Machine-learning estimates, not calculations

tetragonal TiAlN2 (001) [rock salt (100)]/hexagonal Zr2InN (0001) interface
functional: ML-r²SCAN+rVV10
interface separation energy: 3.18 J/m²

cubic Co2MnSi (110)/hexagonal PtSb (10-11) interface
functional: ML-r²SCAN+rVV10
interface separation energy: 2.74 J/m²

Pm-3m LaPd3(111) on Pnna BiNbO4(010)
functional: ML-r²SCAN+rVV10
remark: this method failed a lab check: work of separation
interface separation energy: 1.8 J/m²

P4132 Ta3Al2C(110) on R32 Ni3Se2(01-12)
functional: ML-r²SCAN+rVV10
interface separation energy: 3.3 J/m²

orthorhombic Zr2Se (100)/cubic Fe4N (100) interface
functional: ML-r²SCAN+rVV10
interface separation energy: 3.19 J/m²

cubic La (100)/cubic Si (100) interface
functional: ML-r²SCAN+rVV10
remark: this method failed a lab check: work of separation
interface separation energy: 3.82 J/m²

Pnma PtSi(100) on Fm-3m LaS(100)
functional: ML-r²SCAN+rVV10
interface separation energy: 2.09 J/m²

tetragonal NbGa3 (101)/tetragonal LuPO4 (110) interface
functional: ML-r²SCAN+rVV10
remark: this method failed a lab check: work of separation
interface separation energy: 0.81 J/m²

tetragonal BaHCl (101)/tetragonal OsAl2 (110) interface
functional: ML-r²SCAN+rVV10
interface separation energy: 1.35 J/m²

OsB2 (110) covered by Nb (110)
functional: ML-r²SCAN+rVV10
remark: this method has passed no lab check, and failed one on pairs that react
work of interfacial separation per unit area: 4.96 J/m²

P42/mnm IrO2(100) on Pmmm KAuO2(011)
functional: ML-r²SCAN+rVV10
remark: this method failed a lab check: work of separation
interface separation energy: 1.36 J/m²

P-31m SrSb2O6(10-12) on Fm-3m PbTe(100)
functional: ML-r²SCAN+rVV10
interface separation energy: 0.58 J/m²